Learned estimates of DFT results for real and hypothetical materials (not simulated directly)

* OsTa/amorphous SiO₂ gate stack: ML-DFT-r2SCAN (remark: a learned potential made the glass; this method failed a lab check) EWF 4.11 eV
* Al₁₃La₃Sb₁₀SrTe (P3m1), temperature: 300: ML-DFT-r2SCAN mean κ_lat at 300 K with no phonon–isotope scattering (r2SCAN phonon BTE) 8.6 W/m-K
* CuO₇SrV₂ (P1), copper–vanadium anti-site defect pair, charge: 0: ML-DFT-r2SCAN E_f (close antisite pair) 2.58 eV
* Sn (I4₁/amd), Sb in dilute solid solution: ML-DFT-r2SCAN ΔH_sol (elemental solute reference) 0.15 eV
* amorphous Ga92Ti8 oxide: an ML model of a learned potential density 4.29 g/cm³
* CsScTe₃Zn (Cmcm): ML-DFT-r2SCAN mean κ_lat at 300 K with no phonon–isotope scattering (r2SCAN phonon BTE) 1.16 W/m-K
* C14H4N2O8Be2 (P42/mnm): ML-r²SCAN+rVV10 hole effective mass 7.4 m₀
* C₂H₈Br₂N₂Zn (Ima2): ML-r²SCAN+rVV10 shear modulus G 6.1 GPa
* CrMg₁₄Se₁₆Zn (P1): ML-r²SCAN+U estimated energy gap 0.85 eV
* cubic TaIr₃(110)/orthorhombic La₃TaO₇(001) Schottky contact, lattice match 2: ML-r²SCAN+rVV10 with HSE06 band edges (remark: this method failed a lab check) E_c − E_F at the interface 1.78 eV
* cubic TiW(100) [bcc (100)]/cubic GaAs(110) Schottky contact, lattice match 3: ML-r²SCAN+rVV10 with HSE06 band edges (remark: this method failed a lab check) E_c − E_F at the interface 0.75 eV
* amorphous In12Ta9Te79: ML-r²SCAN+rVV10 (remark: a learned potential made the glass) formation energy relative to the pure elements -0.12 eV atom⁻¹